## TaN(100)/1L ZrS₃
ML-r2SCAN+rVV10 with HSE06 band edges results
remark: this method failed a lab check
electron barrier: 0.06 eV

## TlCu₂O₂ (Pbcm), neutral O vacancy, oxygen chemical potential at its upper limit
ML-r²SCAN results
formation energy: 2.64 eV

## Ta₂Co₂In (P4/mbm)
ML-r²SCAN results
plasma frequency: 2.57 eV

## ScTa₄C₅ (I4/m), (100) surface
ML-r²SCAN results
work function: 3.41 eV